A fitted model's guesses (not simulated directly).

Q: What does ML-r²SCAN+rVV10 give for amorphous Si19.1Ba6.7Ta5.3Al4.2O64.6 (remark: a learned potential made the glass)?
A: The Young's modulus is 62 GPa.

Q: What does ML-r²SCAN+rVV10 with HSE06 band edges give for the Fm-3m vanadium nitride (100)/P4/nmm tin monoxide (001) contact (remark: this method failed a lab check)?
A: The electron barrier is -0.3 eV.

Q: What does ML-HSE06 on a learned potential's paths give for diffusion of interstitial Ag in AgFeO2 (R-3m) (ion charge: 1, path: the easiest)?
A: The migration barrier is 0.1 eV.

Q: What does an ML model of the study of adsorption in HSE06 (starting from r²SCAN's structures) give for a (01-12)-oriented Tm2PbTe surface (R-3m)?
A: The adsorption energy of CO by HSE06 is -1.0 eV.

Task: estimate the ML-r²SCAN+U and HSE06 result for Ba6Y2Co4Mo3O21 (P-1).
Answer: electronic permittivity 5.0

Q: What does ML-r²SCAN+rVV10 give for a (001)-oriented Ca2SnGeP4 surface (I-4)?
A: The surface energy is 0.8 J/m2.

Q: What does ML-hybrid DFT (HSE06) give for BaSe (Fm-3m)?
A: The electronic permittivity is 4.7.

Task: estimate the ML-DFT (r2SCAN) result for Ti3Ga on GaP(001).
Answer: interface energy -0.2 J/m²

Task: estimate the ML-r²SCAN with HSE06 band edges result for In replacing P (In_P) in BeZnSi2P4 (I-4) (in the growth limit that most favours this defect) (remark: further charges may be stable).
Answer: formation energy with Fermi level in mid gap 2.7 eV

Q: What does ML-DFT (r2SCAN) give for a neutral N vacancy defect (Vac_N) in Mg3SbN (Pnma) (N-rich)?
A: The defect formation energy is 3.8 eV.

Q: What does ML-DFT (r2SCAN) give for CuLiPd (Pnma)?
A: The bulk modulus is 100 GPa.

Q: What does ML-DFT (r2SCAN) give for Mn7PbF16 (P31m)?
A: The hole mass is 14 m_e.

Task: estimate the ML-r²SCAN+rVV10 result for a P21/m zirconium triselenide (001)/P63/mmc molybdenum ditelluride (0001) junction (remark: this method failed a lab check).
Answer: work of separation 0.3 J/m²

Q: What does ML-RPBE give for the (010) surface of Fe3Co5NiScSi2 (Pmn21)?
A: The adsorption energy of H by RPBE is -0.6 eV.

Q: What does ML-DFT (r2SCAN) give for a (331)-oriented KBiTe2 surface (Fd-3m)?
A: The ionization energy is 4.6 eV.

Task: estimate the ML-r²SCAN+rVV10 with HSE06 band edges result for the 1L zirconium disulfide/niobium nitride (100) interface (remark: this method failed a lab check).
Answer: electron barrier 0.3 eV

Q: What does ML-DFT (r2SCAN) give for a (0001)-oriented TaNi2Cu4 surface (R-3m)?
A: The adsorption energy of H by r2SCAN is -0.4 eV.

Q: What does ML-DFT (r2SCAN) give for MgZrTc4 (P63mc)?
A: The bulk modulus is 212 GPa.

Q: What does ML-r²SCAN+rVV10 with HSE06 band edges give for the fluorite-structured ceria(111)–silver(111) interface?
A: The electron barrier is 0.8 eV.

Q: What does ML-RPBE give for the (111) surface of Mn10GaB3 (Fm-3m)?
A: The adsorption energy of H by RPBE is -0.6 eV.

Q: What does ML-DFT (r2SCAN) give for Pd/Cu site exchange in Pd7CuSi8 (P-1) (charge: 0)?
A: The energy to exchange two nearby atoms is 0.1 eV.

Q: What does ML-r²SCAN+rVV10 give for double-layer Mo3SI7 (remark: this method failed a lab check)?
A: The work of separation is 0.24 J/m².

Task: estimate the ML-r²SCAN+rVV10 with HSE06 band edges result for Sb replacing Sn (Sb_Sn) in SnTe (Pnma) (remark: further charges may be stable).
Answer: transition level above valence band (+1/0) 0.5 eV

Q: What does ML-DFT (r2SCAN) give for Ba3Ti on top of amorphous hafnium oxide (remark: a learned potential made the glass)?
A: The unrelaxed work of separation is 2.7 J/m².

Task: estimate the ML-r²SCAN+rVV10 with HSE06 band edges result for the R-3 barium hexafluorostannate (10-10)/Fm-3m rubidium iodide (100) heterojunction.
Answer: valence offset (film less substrate) -4.8 eV

Task: estimate the ML-DFT (r2SCAN) result for Zn2Si3O8 (P4332).
Answer: mean electron mass 0.4 m_e

Q: What does ML-r²SCAN+rVV10 give for amorphous La38.1Zr1.6O60.3 (remark: a learned potential made the glass)?
A: The Young's modulus is 77 GPa.

Task: estimate the ML-r²SCANh result for GdTaON2 (P-421m).
Answer: electronic permittivity 7.5

Task: estimate the ML-RPBE result for a (311)-oriented SnGe surface (F-43m).
Answer: work function 4.3 eV

Task: estimate the ML-HSE06 + spin-orbit coupling result for the In0.75Al0.25As0.5P0.5/InxAl1−xAs (x = 0.6875) heterojunction grown on In0.75Ga0.25As(001) (remark: this method failed a lab check).
Answer: electron barrier from the first layer into the second -0.1 eV

Q: What does ML-r²SCAN+rVV10 with HSE06 band edges give for the P213 PtAl(100)/R-3m antimony telluride (0001) contact (remark: this method failed a lab check)?
A: The electron barrier is -0.2 eV.

Q: What does ML-DFT (r2SCAN) give for KNaNpOF5 (Pna21)?
A: The electronic permittivity is 2.3.